Ni3ZnW4O16 (space group P1, no. 1) by ML-r2SCAN meta-GGA -> estimated band gap 2.35 eV
GaP/Al0.8125Ga0.1875As0.375P0.625 on GaAs(001) by ML-HSE06 + spin-orbit coupling (remark: this method failed a lab check) -> electron barrier from the first layer into the second -0.11 eV
Cs6KRb2Al3As6 (space group Fmmm, no. 69) by ML-r2SCAN+rVV10 -> formation energy -0.66 eV per atom
crystalline Ni3W on amorphous HfO2 with 4.5 O/nm² between them by ML-r2SCAN meta-GGA (remark: a learned potential made the glass; this method failed a lab check) -> effective work function 4.76 eV
Na4CoTe6As3 (space group P21/c, no. 14) by ML-HSEsol -> static dielectric constant 15.3
ThY5In (space group Pnma), (011) surface by ML-r2SCAN meta-GGA -> adsorption energy of CH3 by r2SCAN -0.41 eV
Pb2GeO6 (space group C2/c, no. 15) by ML-r2SCAN meta-GGA -> formation energy -1.15 eV per atom
DyNi12B6 (space group R-3m, no. 166) by ML-r2SCAN meta-GGA -> shear modulus 106 GPa